A fitted model's guesses for known or invented materials:

- Ir(111) coating on rock salt-type LiCl(001): ML-r²SCAN+rVV10 (remark: this method failed a lab check) work of separation 0.5 J/m²